Surrogate-model predictions

Fm-3m HfO2(111) on Ia-3 Dy2O3(110)
functional: surrogate r2SCAN+rVV10
work of separation: 1.61 J/m²

P4/mmm FePt(100)/Pm-3m RbCaF3(110)
functional: surrogate r2SCAN+rVV10
remark: this method failed a lab check: work of separation
work of separation: 0.71 J/m²

P6_3/mmc Cd(0001)/P-6m2 WC(10-10)
functional: surrogate r2SCAN+rVV10
work of separation: 1.39 J/m²

P-62m TaN(10-10)/R-3m Al4C3(0001)
functional: surrogate r2SCAN+rVV10
remark: this method failed a lab check: work of separation
work of separation: 2.86 J/m²

I4/mmm Pa(110)/P6/mmm BaAg5(0001)
functional: surrogate r2SCAN+rVV10
work of separation: 2.49 J/m²

Cmcm YGe(111)/R-3m Bi(01-12)
functional: surrogate r2SCAN+rVV10
work of separation: 1.12 J/m²

Fd-3m MgAl2O4(110)/R-3m NaYS2(10-14)
functional: surrogate r2SCAN+rVV10
work of separation: 1.19 J/m²

P6_3/mmc TaS2(0001)/F-43m BP(110)
functional: surrogate r2SCAN+rVV10
remark: this method failed a lab check: work of separation
work of separation: 0.44 J/m²

I41md TaP(103) on R-3m SmSI(0001)
functional: surrogate r2SCAN+rVV10
remark: this method failed a lab check: work of separation
work of separation: 0.23 J/m²

P42/mnm IrO2(100) on Cmce BaSiN2(010)
functional: surrogate r2SCAN+rVV10
remark: this method failed a lab check: work of separation
work of separation: 1.36 J/m²

P2_12_12_1 As2O5(100)/R-3m LiRhO2(10-14)
functional: surrogate r2SCAN+rVV10
work of separation: 1.98 J/m²

Im-3m Nb(100)/Ccce AuSn4(001)
functional: surrogate r2SCAN+rVV10
work of separation: 2.93 J/m²